CoMgSi<sub>2</sub>O<sub>6</sub> (P-1)
functional: ML-r²SCAN+U
effective mass (holes): 17.5 m_0

RaSi<sub>2</sub>P<sub>2</sub> (P2<sub>1</sub>2<sub>1</sub>2)
functional: an ML model of a calculation of effective masses (r²SCAN on HSE06's structure, without spin-orbit coupling)
mean hole effective mass m<sub>h</sub>*: 0.78 m_0

AuRb<sub>3</sub>Se<sub>2</sub> (R-3c)
functional: ML-r²SCAN+rVV10
effective mass (holes): 7.2 m_0

NiPr<sub>6</sub>LiAsO<sub>13</sub> (P-1)
functional: ML-r2SCAN
effective mass (holes): 5.2 m_0

K4NaCuO2Se (P4/mmm)
functional: ML-r²SCAN+rVV10
effective mass (holes): 6.2 m_0

RuPdO<sub>2</sub>F<sub>5</sub> (P1)
functional: ML-r2SCAN
effective mass (holes): 5.6 m_0

alpha-Y<sub>2</sub>NCl<sub>3</sub>
functional: ML-HSE06 with spin-orbit coupling where it matters, averaged at 300 K, over all directions
average hole effective mass (HSE06): 2.54 m_0

BiSbW<sub>2</sub>O<sub>10</sub> (Amm2)
functional: ML-r2SCAN
effective mass (holes): 2.38 m_0

RbZrPS5 (P-1)
functional: ML-r²SCAN+rVV10
effective mass (holes): 2.96 m_0

Mo<sub>3</sub>CrCl<sub>4</sub>F<sub>24</sub> (P2<sub>1</sub>)
functional: ML-r²SCAN+rVV10
effective mass (holes): 34 m_0

Tl<sub>4</sub>GeP<sub>4</sub>S<sub>12</sub> (C2/c)
functional: ML-r²SCAN+rVV10
effective mass (holes): 2.52 m_0

Ti<sub>2</sub>MgBa<sub>3</sub>O<sub>8</sub> (P-3m1)
functional: ML-r2SCAN
effective mass (holes): 3.9 m_0

ZnFeVP<sub>4</sub>O<sub>14</sub> (Pm)
functional: ML-r²SCAN+U
effective mass (holes): 11.9 m_0

Sn<sub>2</sub>MnO<sub>6</sub> (P4<sub>2</sub>/mnm)
functional: ML-r²SCAN+U
effective mass (holes): 1.85 m_0

C<sub>12</sub>H<sub>19</sub>Ga (P-1)
functional: ML-r²SCAN+rVV10
effective mass (holes): 6.6 m_0

Ni<sub>2</sub>Ge<sub>3</sub>O<sub>8</sub> (Cmce)
functional: ML-r²SCAN+U+rVV10
mean hole effective mass m<sub>h</sub>*: 4.4 m_0

Cu<sub>2</sub>NaF<sub>9</sub> (P321)
functional: ML-r2SCAN
effective mass (holes): 6.0 m_0

LiK<sub>3</sub>As<sub>2</sub>O<sub>7</sub> (C222<sub>1</sub>)
functional: ML-r2SCAN
effective mass (holes): 13.4 m_0

Zr4H4BrN2O3K (P21/c)
functional: ML-r²SCAN+rVV10
effective mass (holes): 2.17 m_0

NbRbKI<sub>4</sub>Cl<sub>2</sub> (P-1)
functional: ML-r²SCAN+rVV10
effective mass (holes): 7.6 m_0

CrZn<sub>8</sub>U<sub>7</sub>Hf<sub>8</sub>O<sub>48</sub> (P2<sub>1</sub>)
functional: ML-r2SCAN
effective mass (holes): 5.5 m_0

Cr<sub>2</sub>Y<sub>2</sub>O<sub>7</sub> (C2/m)
functional: ML-r²SCAN+U
effective mass (holes): 7.2 m_0

Rb3LiMn2Cl8 (P-3m1)
functional: ML-r²SCAN+U+rVV10
effective mass (holes): 6.6 m_0

C<sub>18</sub>H<sub>38</sub>V<sub>4</sub>O<sub>8</sub> (P-1)
functional: ML-r²SCAN+rVV10
effective mass (holes): 23.6 m_0

MoBr<sub>7</sub> (Pnma)
functional: ML-r²SCAN+rVV10
effective mass (holes): 3.01 m_0

TiSc<sub>2</sub>O<sub>5</sub> (Cmc2<sub>1</sub>)
functional: ML-r²SCAN+U+rVV10
effective mass (holes): 2.40 m_0

K<sub>2</sub>SeO<sub>4</sub> (Fddd)
functional: ML-r2SCAN
effective mass (holes): 8.8 m_0

TiAgNaF<sub>6</sub> (P312)
functional: ML-r2SCAN
effective mass (holes): 17.6 m_0

K4(SeO4)2·3H2O (Fdd2)
functional: ML-r2SCAN
effective mass (holes): 31.4 m_0

ZrCoRbS<sub>3</sub> (P2<sub>1</sub>/m)
functional: ML-r2SCAN
effective mass (holes): 4.7 m_0

HfCu<sub>2</sub>O<sub>5</sub> (P2<sub>1</sub>)
functional: ML-r²SCAN+U
effective mass (holes): 5.3 m_0

FeSrSi<sub>2</sub>O<sub>6</sub> (I4/m)
functional: ML-r²SCAN+U+rVV10
effective mass (holes): 28.7 m_0